formula  symmetry  functional  estimated VBM–CBM gap [eV]
triclinic AuTiUBaKSe$_6$  #2  ML-r2SCAN+rVV10  0.39
monoclinic BaGe$_4$Al  #15  ML-r²SCAN  0.00
tetragonal Al$_4$GaCu$_3$Sc$_2$  #115  ML-r²SCAN  0.00
O4MoAu3  P4/mmm  ML-r²SCAN  0.00
monoclinic Al$_5$CuCoFe$_3$  #6  ML-r²SCAN  0.00
Zr2Os9Sb  P4/mmm  ML-r²SCAN  0.00
Hf12Ta3Nb7Al2Rh2  Pmn21  ML-r²SCAN  0.00
La2RhSb3  P-4m2  ML-r2SCAN+rVV10  0.00